Surrogate-model predictions

With ML-estimated r²SCAN+rVV10, we obtain for rhombohedral TlBiS₂(101̄1)/wurtz-stannite Cu₂MgSiS₄(110) a W_sep of 0.47 J/m2.
Calculations on tetragonal WB(001)/PbFCl-type BaHCl(001) with ML-estimated r²SCAN+rVV10 (remark: this method failed a lab check: work of separation) yield a W_sep of 0.72 J/m2.
Calculations on rhombohedral LiPb(011̄2)/cubic Co₂MnSi(110) with ML-estimated r²SCAN+rVV10 yield a W_sep of 1.85 J/m2.
With ML-estimated r²SCAN+rVV10, we obtain for trigonal HfTe₂(0001)/zinc-blende BeTe(110) (remark: this method failed a lab check: work of separation) a W_sep of 0.19 J/m2.
With ML-estimated r²SCAN+rVV10, we obtain for orthorhombic TiSi(001)/rhombohedral MoS₂(0001) (remark: this method failed a lab check: work of separation) a W_sep of 0.68 J/m2.
With ML-estimated r²SCAN+rVV10, we obtain for Pnma Ni2Si(001) on P-421c Pd4S(100) a W_sep of 4.22 J/m2.
With ML-estimated r²SCAN+rVV10, we obtain for cubic YSe(100)/monoclinic TiO(201) a W_sep of 1.81 J/m2.
Calculations on I4/mmm Sr4As2O(001) on Fm-3m NaF(100) with ML-estimated r²SCAN+rVV10 yield a W_sep of 0.45 J/m2.
Calculations on Ccce AuSn4(001) on P63/mmc Ti(0001) with ML-estimated r²SCAN+rVV10 yield a W_sep of 2.97 J/m2.
Calculations on La(111) in contact with Ti-terminated Ti₃AlC₂(0001) (312 MAX structure) with ML-estimated r²SCAN+rVV10 (remark: this method has passed no lab check, and failed one on pairs that react) yield a W_sep of 2.64 J/m2.
With ML-estimated r²SCAN+rVV10, we obtain for hexagonal WSe₂(0001)/rhombohedral BaGeF₆(011̄2) a W_sep of 0.2 J/m2.
With ML-estimated r²SCAN+rVV10, we obtain for hexagonal AlB₂(0001)/rhombohedral RbNdSe₂(0001) (remark: this method failed a lab check: work of separation) a W_sep of 0.38 J/m2.